Estimates from a network trained on simulations for possibly hypothetical materials (not simulated directly).

[ML-r²SCAN with HSE06 band edges] ZrOs on In2AsP(001) (remark: this method failed a lab check): Schottky barrier Φ_n = -0.15 eV
[ML-r²SCAN with HSE06 band edges] hafnium monosilicide/N-terminated diamond (110) (remark: this method failed a lab check): Schottky barrier Φ_n = 2.76 eV
[ML-r²SCAN with HSE06 band edges] HfRh3/AlGaN2 (000-1) (remark: this method failed a lab check): Schottky barrier Φ_n = 2.02 eV
[ML-r²SCAN with HSE06 band edges] HfCo/InAlAs2 (110) (remark: this method failed a lab check): Schottky barrier Φ_n = 0.37 eV
[ML-r²SCAN with HSE06 band edges] vanadium disilicide/6H-SiC (000-1) (remark: this method failed a lab check): Schottky barrier Φ_n = 1.32 eV
[ML-r²SCAN with HSE06 band edges] ZrMo2 on O-terminated diamond(111) (remark: this method failed a lab check): Schottky barrier Φ_n = 3.73 eV
[ML-r²SCAN with HSE06 band edges] RhSn2/AlGaN2 (000-1) (remark: this method failed a lab check): Schottky barrier Φ_n = 2.63 eV
[ML-r²SCAN with HSE06 band edges] TiAl3 on Cd2SeTe(110) (remark: this method failed a lab check): Schottky barrier Φ_n = -0.25 eV
[ML-r²SCAN with HSE06 band edges] PdCoO2 on 4H-SiC(0001) (remark: this method failed a lab check): Schottky barrier Φ_n = 1.70 eV
[ML-r²SCAN with HSE06 band edges] Au5Sn/gallium nitride (000-1) (remark: this method failed a lab check): Schottky barrier Φ_n = 1.48 eV
[ML-r²SCAN with HSE06 band edges] Ti3Sb on GaN(000-1) (remark: this method failed a lab check): Schottky barrier Φ_n = 0.38 eV
[ML-r²SCAN with HSE06 band edges] Ru2B3/indium phosphide (110) (remark: this method failed a lab check): Schottky barrier Φ_n = 0.21 eV
[ML-r²SCAN with HSE06 band edges] Sc3In/silicon (111) (remark: this method failed a lab check): Schottky barrier Φ_n = 0.20 eV
[ML-r²SCAN with HSE06 band edges] HfGe/In2AsP (110) (remark: this method failed a lab check): Schottky barrier Φ_n = -0.14 eV
[ML-r²SCAN with HSE06 band edges] Ni3Sb on O-terminated diamond(001) (remark: this method failed a lab check): Schottky barrier Φ_n = 2.86 eV
[ML-r²SCAN with HSE06 band edges] TiCu/gallium nitride (000-1) (remark: this method failed a lab check): Schottky barrier Φ_n = 0.45 eV